Values estimated by a neural network for known or invented materials.

ML-r²SCAN run on HfNbMo (P3m1), (10-11) surface finished: surface energy = 2.37 J/m²